Learned estimates of DFT results (not first-principles results).

Mo2MnGe2 in P4/mbm, (101) surface; ML-DFT-r2SCAN; surface energy γ: 1.37 J/m2
S2NiSi2 in Pbam, (101) surface; ML-DFT-r2SCAN; surface energy γ: 0.49 J/m2